However they are worded, all statements below give machine-learned estimates of the named method's results, not calculations or measurements. Some random noise has been added.

The ML-DFT-HSE06 data give the complex binding energy (neutral pair from neutral constituents, energy cost of separating the pair) for the (Ta_Mo–Al_Mo) defect complex in 2H-MoS2 as 0.1 eV.
The ML-DFT-HSE06 number for the pairing energy (positive = bound) for neutral defects of Cu on Ge's site next to Pd on Ge's site in diamond-cubic Ge (Fd-3m) is 0.9 eV.
If you need the impurity-modified work of separation for the Ni(111)/TiO2(101) (rutile structure) interface after the addition of an amount of S equivalent to 0.60 ML (remark: not checked against measurements), ML-DFT-r2SCAN gives 0.0 J/m².
Going by ML-DFT-HSE06, the pair binding energy (positive = bound) for neutral defects for substitutional Ba on the Sn site paired with substitutional S on the O site (BaSn–SO) in rutile tin dioxide (P42/mnm) should be 0.3 eV.
According to ML-DFT-r2SCAN, the impurity-modified work of separation for Al(111) on B-terminated AlB2(0001) (aluminium diboride structure) with 9.7 atoms/nm² of F where the two meet (remark: not checked against measurements) equals 1.80 J/m².
For reference, the ML-DFT-HSE06 binding energy of the complex for neutral pair from neutral constituents (positive = bound) for N on O's site next to interstitial Mo in hexagonal La2O3 (P-3m1) is about 3.8 eV.
If ML-DFT-HSE06 is used for the bismuth–aluminum complex (Bi_O–Al_i) in θ-Al2O3 (C2/m, no. 12), the resulting Eb for neutral defects (energy released on pairing) is 3.14 eV.
ML-r2SCAN+rVV10 puts the interfacial work of separation for Sn(100)/Ta2O5(100) (B-type pentoxide structure) with 3.7e14 N atoms per square centimetre between film and substrate (remark: this method failed a lab check: a work of adhesion's change between two substrates) at 0.74 J/m².
For an overlayer of Pt(111) on B-terminated ReB2(0001) (rhenium diboride structure) with S at 5.9 atoms per nm² at the buried interface (remark: this method has passed no lab check, and failed one on pairs that react), we find the ML-r2SCAN+rVV10 relaxed adhesion energy (work per area to split the interface, minimized over which surface keeps the impurity) to be 0.6 J/m².
We consider N on the Si sublattice at the SiGe(001) face beneath a layer of HfGe (remark: an idealized interface), for which the ML-DFT-r2SCAN minimum segregation energy (interface minus semiconductor interior, at the most favourable site) is -3.6 eV.
Here the binding energy (positive if they attract) (between neutral defects) for Cr on the Al site adjacent to Mo on the Al site (CrAl–MoAl) in 2H-aluminum nitride is given by ML-DFT-HSE06 as about 0.34 eV.
What does ML-DFT-r2SCAN give for the work of adhesion (energy per area to part the interface into relaxed surfaces, leaving the impurity where the energy is lower) of Pd(001) on TiO2(110) (rutile structure) with 3.9e14 atoms/cm² of C between them (remark: not checked against measurements)? 0.8 J/m².
Turning to the Pd(001)/Pd-terminated PdCoO2(0001) (delafossite structure) interface with F at a dose of 7.3e14 cm^-2 (remark: this method has passed no lab check, and failed one on pairs that react), the ML-r2SCAN+rVV10 relaxed work of separation amounts to 2.0 J/m².
Method: ML-DFT-r2SCAN; property: relaxed film-substrate work of separation; structure: an overlayer of TiN(001) on Mo5Si3(101) (W5Si3 structure) with 2.9e14 atoms/cm² of Zr at the buried interface (remark: not checked against measurements); value: about 1.54 J/m².
In this work, the best-site segregation energy (interface minus semiconductor interior) for a single Ru interstitial at the interface between Zr3Si2 and Ge(111) (remark: an idealized interface) at the ML-DFT-r2SCAN level is -2.51 eV.
The ML-DFT-HSE06 pair stabilization energy (energy saved by combining two neutral defects into a neutral complex) for a single Se vacancy in monolayer WSe2 after capturing a single Pd adatom is 2.7 eV.
What does ML-r2SCAN+rVV10 give for the work of separation (relaxed, with the impurity staying on whichever surface gives the lower energy) of the Sr(111)/V2C(111) (ζ-Fe2N structure) junction incorporating 0.38 ML of S (remark: this method has passed no lab check, and failed one on pairs that react)? 2.11 J/m².
